Surrogate-model predictions

estimated hybrid DFT (HSE06) predicts that Co on C's site next to vanadium (V, which isn't a vacancy) on Si's site in 4H-SiC [P63mc] has a binding energy (energy released on pairing) for neutral pair from neutral constituents of 1.57 eV.